Within ML-PBEsol, tetragonal BaCrO<sub>3</sub> (P4/mmm, #123) is found to have a bulk resistivity at room temperature of 63 μΩ cm. Within ML-PBEsol, orthorhombic TiNb<sub>6</sub>Au (Amm2, #38) is found to have a bulk resistivity at room temperature of 30.6 μΩ cm. Within ML-r2SCAN, tetragonal Ti<sub>4</sub>NiCu (P4/mmm, #123) is found to have a bulk resistivity at room temperature of 32.9 μΩ cm. trigonal TiMn<sub>2</sub>VP<sub>2</sub> (P3<sub>2</sub>21, #154) was studied in ML-r2SCAN, where its bulk resistivity at room temperature equals 117 μΩ cm. Within ML-PBEsol + SOC, tetragonal Sc<sub>5</sub>Sb<sub>4</sub>Se (I4/mmm, #139) is found to have a bulk resistivity at room temperature of 30.1 μΩ cm. monoclinic Sc<sub>4</sub>Co<sub>2</sub>Ga<sub>5</sub> (P2/m, #10) was studied in ML-r2SCAN, where its bulk resistivity at room temperature equals 43.4 μΩ cm. Within ML-PBEsol, trigonal TaNbCo (P3m1, #156) is found to have a bulk resistivity at room temperature of 49 μΩ cm. hexagonal LuRuAl (P-62m, #189) was studied in ML-r2SCAN, where its bulk resistivity at room temperature equals 51 μΩ cm. Within ML-r2SCAN, tetragonal CaPd<sub>2</sub>As<sub>2</sub> (I4/mmm, #139) is found to have a bulk resistivity at room temperature of 28.0 μΩ cm. Within ML-PBEsol, Sc2Mg12Te3 (R-3m) is found to have a bulk resistivity at room temperature of 33.0 μΩ cm. hexagonal Pu<sub>7</sub>Pt<sub>3</sub> (P6<sub>3</sub>mc, #186) was studied in ML-r2SCAN, where its bulk resistivity at room temperature equals 214 μΩ cm. Within ML-r2SCAN, Hf2Zr2CN3 (R-3m) is found to have a bulk resistivity at room temperature of 16.2 μΩ cm. hexagonal Dy<sub>2</sub>Fe<sub>2</sub>Te (P6<sub>3</sub>/mmc, #194) was studied in ML-r2SCAN, where its bulk resistivity at room temperature equals 69 μΩ cm. Within ML-r2SCAN, DyCu₂Bi₂ (I4/mmm) is found to have a bulk resistivity at room temperature of 31.1 μΩ cm. cubic ZnGaB<sub>2</sub>IrAu<sub>3</sub> (F-43m, #216) was studied in ML-r2SCAN, where its bulk resistivity at room temperature equals 34.3 μΩ cm. orthorhombic HfZr<sub>7</sub>Ta<sub>24</sub>N<sub>32</sub> (Cmmm, #65) was studied in ML-r2SCAN, where its bulk resistivity at room temperature equals 36.8 μΩ cm.